ML estimates for known or invented materials

With ML-r²SCAN+rVV10, we obtain for strontium scandium antimonide (SrScSb) in C2 (remark: probably metallic, and in good metals electrons carry most of the heat) a lower limit of lattice thermal conductivity of 0.505 W m-1 K-1.

With ML-r²SCAN, we obtain for gold tin silicide (Au<sub>8</sub>Sn<sub>2</sub>Si) in C2/m (remark: probably metallic, and in good metals electrons carry most of the heat) a lower limit of lattice thermal conductivity of 0.383 W m-1 K-1.

With ML-r²SCAN, we obtain for sodium strontium aluminum hydride (NaSrAlH<sub>6</sub>) in F-43m a lower limit of lattice thermal conductivity of 1.39 W m-1 K-1.

With ML-r²SCAN, we obtain for the La-Au-Ni compound LaAu<sub>3</sub>Ni<sub>4</sub> in P4/mmm (remark: probably metallic, and in good metals electrons carry most of the heat) a lower limit of lattice thermal conductivity of 0.638 W m-1 K-1.

Calculations on NaGe (sodium monogermanide) in I4<sub>1</sub>/a with ML-r²SCAN yield a lower limit of lattice thermal conductivity of 0.530 W m-1 K-1.

With ML-r²SCAN, we obtain for lanthanum rhodium germanide (La<sub>2</sub>RhGe) in Amm2 (remark: probably metallic, and in good metals electrons carry most of the heat) a lower limit of lattice thermal conductivity of 0.406 W m-1 K-1.

Calculations on Zr<sub>2</sub>N<sub>2</sub>S in P2<sub>1</sub>3 with ML-r²SCAN yield a lower limit of lattice thermal conductivity of 1.31 W m-1 K-1.

With ML-r²SCAN, we obtain for the Sr-Zn-Pd compound SrZn<sub>3</sub>Pd<sub>2</sub> in P6/mmm (remark: probably metallic, and in good metals electrons carry most of the heat) a lower limit of lattice thermal conductivity of 0.675 W m-1 K-1.

Calculations on yttrium nickel antimonide (Y<sub>2</sub>NiSb) in Pnma with ML-r²SCAN+rVV10 (remark: probably metallic, and in good metals electrons carry most of the heat) yield a lower limit of lattice thermal conductivity of 0.664 W m-1 K-1.

Calculations on Ba2FeCr3O8 in R-3m with ML-r²SCAN+U yield a lower limit of lattice thermal conductivity of 1.28 W m-1 K-1.

With ML-r²SCAN, we obtain for Hf2Ni3Zn in P4mm (remark: probably metallic, and in good metals electrons carry most of the heat) a lower limit of lattice thermal conductivity of 0.84 W m-1 K-1.

Calculations on the Mg-Rh-In compound Mg<sub>3</sub>Rh<sub>3</sub>In in R-3m with ML-r²SCAN (remark: probably metallic, and in good metals electrons carry most of the heat) yield a lower limit of lattice thermal conductivity of 0.93 W m-1 K-1.

With ML-r²SCAN+U, we obtain for tin gallium chromium oxide (SnGa<sub>2</sub>CrO<sub>6</sub>) in C2/c a lower limit of lattice thermal conductivity of 1.43 W m-1 K-1.

Calculations on ordered MgSe<sub>0.2</sub>S<sub>0.8</sub> in P31m with ML-r²SCAN yield a lower limit of lattice thermal conductivity of 0.812 W m-1 K-1.

Calculations on CaLa<sub>2</sub>Mg<sub>3</sub>Sn<sub>2</sub>N<sub>2</sub> in C2 with ML-r²SCAN (remark: probably metallic, and in good metals electrons carry most of the heat) yield a lower limit of lattice thermal conductivity of 0.800 W m-1 K-1.

Calculations on CsLa<sub>2</sub>ZnSiAsO<sub>5</sub> in P4/nmm with ML-r²SCAN yield a lower limit of lattice thermal conductivity of 0.85 W m-1 K-1.